monoclinic AcScCCl₂ (P2₁/m)
functional: ML-r2SCAN meta-GGA
estimated band gap: 1.13 eV

Ag(111)/monolayer Bi₂Te₃ junction
functional: ML-r²SCAN+rVV10 with HSE06 band edges
remark: this method failed a lab check
n-type barrier height: -0.83 eV

Fm-3m Co2FeAl(100) on Fm-3m LaN(100)
functional: ML-r²SCAN+rVV10
remark: this method failed a lab check
work of separation (WoS): 2.52 J m-2

TiCr₂/ZnS(001)
functional: ML-r²SCAN with HSE06 band edges
remark: this method failed a lab check
n-type barrier height: 1.08 eV

(101̄)-oriented triclinic C₅H₈O₅N₂ surface (P1̄)
functional: ML-r²SCAN+rVV10
specific surface energy: 0.23 J m-2

cubic Sr₂PuTiO₆ (Fm3̄m)
functional: ML-r2SCAN meta-GGA
effective mass of electrons: 5.4 m_0

58.6La₂O₃-27.6BaO-13.8B₂O₃ glass (mol%)
functional: ML-r²SCAN+rVV10
remark: a learned potential made the glass
modulus of elasticity in tension: 65 GPa

Zr3TaN4 (Pm-3m), (111) surface
functional: ML-r2SCAN meta-GGA
r2SCAN Ead(NH₃): -1.40 eV

(112̄1)-oriented trigonal NaSbSe₂ surface (P3̄m1)
functional: ML-r²SCAN+rVV10
E_vac − E_VBM: 4.59 eV

amorphous Si62Fe28Ta10 oxide
functional: ML-r2SCAN meta-GGA
remark: a learned potential made the glass
ε(0): 6.11

RhSn2 on AlAs(110)
functional: ML-r²SCAN with HSE06 band edges
remark: this method failed a lab check
n-type barrier height: 0.97 eV

monoclinic Sr₂Mg₂Cu (C2/c)
functional: ML-r2SCAN meta-GGA
ΔEf: 0.00 eV per atom

Mg₃Be/a-HfSiO₄ interface
functional: ML-r2SCAN meta-GGA
remark: a learned potential made the glass
work of separation with slabs frozen at the interface geometry: 1.48 J m-2

orthorhombic HgZnSe₂ (Pmn2₁), Hg-site vacancy, optimal growth conditions for forming the defect
functional: ML-r²SCAN+rVV10 with HSE06 band edges
remark: further charges may be stable
defect formation energy at mid-gap: 1.08 eV

Lu2Hf3N4 (P-3m1), (10-12) surface
functional: ML-r2SCAN meta-GGA
specific surface energy: 1.72 J m-2

amorphous Hf57Si36Al7 oxide
functional: ML-r²SCAN with HSE06's shift
remark: a learned potential made the glass; this method failed a lab check
estimated Eg (Tauc): 5.85 eV

orthorhombic CuF₄ (Fdd2), Cu self-interstitial
functional: ML-HSE06 hybrid DFT
remark: further charges may be stable
(+/0) level relative to the valence band maximum: 2.22 eV

tetragonal CaAg₂SnTe₄ (I4̄2m)
functional: ML-r2SCAN meta-GGA
bulk modulus B: 34.5 GPa

ZrW₂(100) [Fd3̄m]/Y₂Ge₂O₇(001) [P4₃2₁2] Schottky contact
functional: ML-r²SCAN+rVV10 with HSE06 band edges
remark: this method failed a lab check
n-type barrier height: 0.99 eV

brownmillerite Ca₂Fe₂O₅, neutral O-site vacancy, oxygen chemical potential at its upper limit
functional: ML-r²SCAN+U
defect formation enthalpy ΔHf: 4.12 eV

Cs5AsCr4O16 (C2/c), As vacancy
functional: ML-r²SCAN with HSE06 band edges
remark: further charges may be stable
(+/0) level relative to the valence band maximum: 1.36 eV

largely disordered Al₃Mo/a-ZrO₂ interface
functional: ML-r2SCAN meta-GGA
remark: a learned potential made the glass; this method failed a lab check
effective gate work function φm,eff: 3.67 eV

orthorhombic MgSr₂ZnO₄ (Imma)
functional: ML-r2SCAN meta-GGA
ε(0): 23.8

LiAgS (P1)
functional: ML-r2SCAN meta-GGA
r2SCAN-BTE orientationally averaged lattice thermal conductivity at 300 K in the isotopically pure limit: 0.87 W/mK